Estimated by a model fitted to DFT

Calculations on a Ge atom occupying a Zn lattice site next to a Ti atom occupying a Zn lattice site (Ge_Zn–Ti_Zn) in B4 zinc oxide with estimated HSE06 (remark: shallow levels aren't counted) yield a trap level Et − Ev (+2/+1) of 2.3 eV. Calculations on an Al atom occupying a Si lattice site next to a Mg atom occupying a C lattice site (Al_Si–Mg_C) in 4H-silicon carbide with ML-predicted HSE06 yield an Eb ((Al_Si–Mg_C)^-1 from Al_Si^-1 + Mg_C^0, positive if bound) of 0.51 eV. With estimated HSE06, we obtain for La on Hf's site next to Te on O's site in HfZrO4 (Pc) (an ordered alloy) (remark: shallow levels aren't counted) a trap level Et − Ev (+1/−1) of 2.23 eV. Calculations on a Se atom occupying a P lattice site next to a Se atom occupying a P lattice site (Se_P–Se_P) in zinc-blende gallium phosphide with estimated HSE06 yield an Eb ((Se_P–Se_P)^+2 from Se_P^+1 + Se_P^+1, positive if bound) of -0.36 eV. Calculations on interstitial N diffusion in bixbyite yttrium oxide (3+ charge state) with estimated r²SCAN yield a migration barrier of 0.99 eV. With ML-predicted HSE06, we obtain for a Be atom occupying a Ga lattice site next to a native O interstitial (Be_Ga–O_i) in monoclinic gallium oxide an Eb (n-type limit, EF = Ec, positive if bound) of -0.6 eV. With estimated HSE06, we obtain for a C atom occupying a N lattice site next to a La atom occupying a B lattice site (C_N–La_B) in h-boron nitride an Eb ((C_N–La_B)^+1 from C_N^0 + La_B^+1, positive if bound) of 2.05 eV. With estimated HSE06, we obtain for a vacancy of O next to interstitial Li in monoclinic ZrO2 (P21/c) (remark: shallow levels aren't counted) a trap level Et − Ev (+3/+1) of 3.45 eV. With ML-estimated HSE06, we obtain for a B atom occupying a Mo lattice site next to a Fe atom occupying a Mo lattice site (B_Mo–Fe_Mo) in molybdenite (molybdenum disulfide) (No. 194) (remark: shallow levels aren't counted) a trap level Et − Ev (−2/−3) of 1.28 eV. Calculations on a Hf atom occupying a Sn lattice site next to interstitial Mn (Hf_Sn–Mn_i) in cassiterite (tin dioxide) with ML-predicted HSE06 (remark: shallow levels aren't counted) yield a trap level Et − Ev (+2/+1) of 2.14 eV. Calculations on an As-on-Ga antisite next to an As-site vacancy (As_Ga–V_As) in zinc-blende gallium arsenide with surrogate HSE06 yield an Eb ((As_Ga–V_As)^0 from As_Ga^+1 + V_As^-1, positive if bound) of 1.47 eV. With ML-predicted HSE06, we obtain for a K atom occupying an Al lattice site next to a Zr atom occupying an Al lattice site (K_Al–Zr_Al) in wurtzite aluminum nitride (No. 186) an Eb ((K_Al–Zr_Al)^+2 from K_Al^+1 + Zr_Al^+1, positive if bound) of 0 eV. With ML-estimated HSE06, we obtain for a Mo atom occupying a Hf lattice site next to a Sc atom occupying a Hf lattice site (Mo_Hf–Sc_Hf) in m-hafnium oxide (remark: shallow levels aren't counted) a trap level Et − Ev (+2/+1) of 0.14 eV. With ML-HSE06, we obtain for Mn on W's site next to Mo on W's site in 2H-WSe2 (P63/mmc) (remark: shallow levels aren't counted) a trap level Et − Ev (0/−1) of 1.04 eV. Calculations on As on Si's site next to C on N's site in β-Si3N4 (P63/m) with ML-HSE06 yield an Eb (neutral pair from neutral constituents, positive if bound) of 3.68 eV. Calculations on C on O's site next to interstitial Co in hexagonal La2O3 (P-3m1) with ML-estimated HSE06 yield an Eb (neutral pair from neutral constituents, positive if bound) of 2 eV. Calculations on a Ba atom occupying a Si lattice site next to a Se atom occupying an O lattice site (Ba_Si–Se_O) in low quartz (silica) with estimated HSE06 (remark: shallow levels aren't counted) yield a trap level Et − Ev (+1/0) of 2.68 eV. Calculations on interstitial Cr next to interstitial F (Cr_i–F_i) in α-germanium with estimated HSE06 yield an Eb ((Cr_i–F_i)^0 from Cr_i^+1 + F_i^-1, positive if bound) of 0.68 eV. With ML-predicted HSE06, we obtain for a Ga atom occupying an O lattice site next to a Sb atom occupying an In lattice site (Ga_O–Sb_In) in bixbyite indium oxide (No. 206) an Eb (neutral pair from neutral constituents, positive if bound) of 1.96 eV. With surrogate HSE06, we obtain for a C atom occupying a P lattice site next to interstitial Fe (C_P–Fe_i) in ZB indium phosphide an Eb ((C_P–Fe_i)^0 from C_P^-1 + Fe_i^+1, positive if bound) of 0.65 eV. With ML-estimated r²SCAN, we obtain for Ta migration by the interstitial mechanism in LaAlO3 (R-3c) (rhombohedral, charge +1) a migration barrier of 2.23 eV. Calculations on a Mo atom occupying a Ga lattice site next to interstitial H (Mo_Ga–H_i) in wurtzite gallium nitride (No. 186) with surrogate HSE06 (remark: shallow levels aren't counted) yield a trap level Et − Ev (+2/+1) of 1.71 eV. Calculations on a Mn atom occupying a Ge lattice site next to a Ta atom occupying a Ge lattice site (Mn_Ge–Ta_Ge) in alpha-quartz germanium dioxide (No. 152) with estimated HSE06 yield an Eb ((Mn_Ge–Ta_Ge)^+2 from Mn_Ge^+1 + Ta_Ge^+1, positive if bound) of -0.39 eV. Calculations on Be migration by the interstitial mechanism in YF3 (Pnma) (orthorhombic, charge +2) with ML-estimated r²SCAN yield a migration barrier of 0.86 eV.